# Surrogate-model predictions for materials that may not exist (not calculations)

At the ML-r²SCAN+rVV10 level, monoclinic Sb5SeY6 (C2/m) shows an imaginary part of the interband dielectric function at 5 eV of 9.6.